Surrogate-model predictions for real and hypothetical materials (not calculations).

ML-HSE06 + SOC run on Al₀.₁₈₇₅In₀.₈₁₂₅As/Hg₀.₆₂₅Cd₀.₃₇₅S₀.₂₅Se₀.₇₅ heterojunction on a (110) InP substrate (remark: this method failed a lab check) finished: valence band offset ΔE_v (positive if lower in the second layer) = 0.3 eV
ML-HSE06 + SOC run on In₀.₄₃₇₅Al₀.₂₅Ga₀.₃₁₂₅As₀.₆₂₅P₀.₃₇₅/Hg₀.₁₈₇₅Cd₀.₁₂₅Mg₀.₆₈₇₅Se heterojunction on a (001) Zn₀.₁₂₅Cd₀.₈₇₅Se substrate (remark: this method failed a lab check) finished: valence band offset ΔE_v (positive if lower in the second layer) = 1.0 eV